Formula; Symmetry; Method; Result
BaCu2P4; Fddd; ML-r2SCAN; stiffness coefficient c33 146 GPa
MnPd3Cu2; P-3m1; ML-r2SCAN; d ln μ/d ln V of the magnetic moment μ 0.17